Surrogate-model predictions for real and hypothetical materials (not first-principles results)

[ML-r2SCAN+rVV10 with HSE06 band edges] Sb(0001) on BaO(001) (rock salt structure): electron barrier = 2.17 eV